AuTi4N3 (space group P63/mmc) by ML-DFT (r2SCAN) -> vibrational free energy (100 K) 61.6 meV/atom
Na3Sr2TaN4 (space group Pnnm) by ML-DFT (r2SCAN) -> vibrational free energy (100 K) 47.2 meV/atom